formula & space group & method & result \\
\hline
monoclinic OS$_{3}$Si$_{2}$ & C2, no. 5 & ML-r2SCAN & ε$_{∞}$ 3.98 \\
cubic Bi$_{4}$Ir$_{6}$O$_{19}$ & I23, no. 197 & ML-r²SCAN, quasi-harmonic to first order & α$_{V}$/3 at room temperature (r2SCAN) 8.0 10⁻⁶/K \\